Estimates for ideal, clean interfaces

Formula & Theory & Remark & Work per unit area to separate the interface into two free surfaces [J/m^2] \\
\hline
La₂O₂S (0001)/TlBiS₂ (0001) interface & ML-predicted r2SCAN+rVV10 & - & 0.29 \\
V (111)/BaSe₃ (100) interface & ML-predicted r2SCAN+rVV10 & this method failed a lab check: work of separation & 4.23 \\
LuMg (110)/Mo (110) interface & ML-predicted r2SCAN+rVV10 & - & 3.48 \\
ZrSiSe (001)/AlSb (110) interface & ML-predicted r2SCAN+rVV10 & this method failed a lab check: work of separation & 0.2 \\
Mn₃Ga (001)/Zr₃Ge (100) interface & ML-predicted r2SCAN+rVV10 & - & 3.22 \\
Ir₂Si (001)/Rh₂P (111) interface & ML-predicted r2SCAN+rVV10 & - & 2.98 \\
BaMg₂Sb₂ (0001)/YOF (0001) interface & ML-predicted r2SCAN+rVV10 & - & 0.42 \\
Sm (0001)/LaAsTe (101) interface & ML-predicted r2SCAN+rVV10 & this method failed a lab check: work of separation & 1.46 \\
InGaSb₂ (100) [zincblende (110)]/LiO (10-12) interface & ML-predicted r2SCAN+rVV10 & - & 0.99 \\
P42/nmc Nb4O5(100) on Pm-3m NbIr3(110) & ML-predicted r2SCAN+rVV10 & - & 4.66 \\
ZrH₂ (101)/HfSi₂ (001) interface & ML-predicted r2SCAN+rVV10 & - & 2.15 \\
P-31c Ti6O(0001) on Pm-3m TbZn(110) & ML-predicted r2SCAN+rVV10 & - & 3.12 \\
cubic GeTe (100)/InSb (100) interface & ML-predicted r2SCAN+rVV10 & - & 0.52 \\
Ni₃P (110)/ThTe (110) interface & ML-predicted r2SCAN+rVV10 & - & 2.42 \\
Ag (100)/CdF₂ (110) interface & ML-predicted r2SCAN+rVV10 & this method failed a lab check: work of separation & 0.89 \\
I4/mmm TiGa3(101) on Fd-3m Si(100) & ML-predicted r2SCAN+rVV10 & this method failed a lab check: work of separation & 2.5 \\
HfSi₂ (021)/FeCo (110) interface & ML-predicted r2SCAN+rVV10 & - & 3.92 \\
BaAgSb (10-10)/Mg₂V₂O₇ (010) interface & ML-predicted r2SCAN+rVV10 & - & 0.88 \\
MgBe₂N₂ (0001)/B₆As (01-12) interface & ML-predicted r2SCAN+rVV10 & - & 2.14 \\
Ba₂NF (10-14)/SrMg₂Sb₂ (0001) interface & ML-predicted r2SCAN+rVV10 & - & 1.02 \\
P42/n Hf3Ge(100) on Cmc21 Bi2SiO5(100) & ML-predicted r2SCAN+rVV10 & this method failed a lab check: work of separation & 4.44 \\
MoP (10-11)/ZnF₂ (110) interface & ML-predicted r2SCAN+rVV10 & this method failed a lab check: work of separation & 1 \\
YGe₃ (001)/α-W (110) interface & ML-predicted r2SCAN+rVV10 & - & 3.45 \\
Im-3m Li(100) on Pnma TiSi(110) & ML-predicted r2SCAN+rVV10 & - & 1.78 \\
Ta₄AlC₃ (0001)/Co₂AlSi₂ (01-11) interface & ML-predicted r2SCAN+rVV10 & - & 4.41 \\
Fm-3m TiN(100) on Pnma BaCl2(100) & ML-predicted r2SCAN+rVV10 & this method failed a lab check: work of separation & 0.38 \\
Fm-3m Co(100) on Cmcm NaAlF4(010) & ML-predicted r2SCAN+rVV10 & this method failed a lab check: work of separation & 0.2 \\
MoP (10-11)/BaNbO₃ (100) interface & ML-predicted r2SCAN+rVV10 & - & 2.34 \\
Ti₅Al₂C₃ (0001)/Mg (10-11) interface & ML-predicted r2SCAN+rVV10 & - & 2.59 \\
P6/mmm YGa2(0001) on Fddd TiSi2(001) & ML-predicted r2SCAN+rVV10 & - & 2.51 \\
I4/mcm Mo2B(211) on C2/m Zn2V2O7(110) & ML-predicted r2SCAN+rVV10 & this method failed a lab check: work of separation & 2.05 \\
Cu₃Au (111)/ErMg (111) interface & ML-predicted r2SCAN+rVV10 & - & 2.94 \\